About these data: all values are estimated by a machine-learned model of the named method and are neither calculated nor measured. Some random noise has been added.

Using ML-estimated HSE06, we find that the interstitial trapping energy (energy before capture minus energy after, neutral charge states throughout) for an interstitial niobium atom attached to the dopant-decorated vacancy Sb3V in diamond cubic silicon (#227) is 2.1 eV.
ML-estimated r2SCAN puts the segregation energy per dopant atom for a single nickel interstitial placed at the Pt3Sn-on-Si (100) interface (remark: an idealized interface) at -1.75 eV.
Result for the vacancy-centred Si2P2V cluster in Ge, ML-estimated HSE06 level, full dissociation energy (cost of separating the cluster into a vacancy and individual dopants, all neutral): 2.6 eV.
The entry for In on Ge's site next to W on Ge's site in zinc-blende SiGe (F-43m, an ordered alloy) records the ML-estimated HSE06 binding energy E_b for neutral defects (positive if bound) as 0.39 eV.
Question: For the defect in diamond-cubic germanium (Fd3̄m, cubic) made by adding interstitial carbon to a vacancy with one Ga on neighbouring lattice sites, what is the sequential binding energy (energy with which the preformed neutral cluster holds one further neutral interstitial) in ML-estimated HSE06? Answer: 5.2 eV.
Applied to the Nᵢ-Clᵢ associate in cubic GaAs, ML-estimated HSE06 gives the pair binding energy for neutral pair from neutral constituents (positive = bound) as 1.32 eV.
